Properties predicted by machine learning (not first-principles results)

ML-r2SCAN+rVV10 with HSE06 band edges predicts that a cubic NbN (100)/tetragonal PbTiO3 (100) stack (remark: this method failed a lab check) has an electron barrier of 0.20 eV.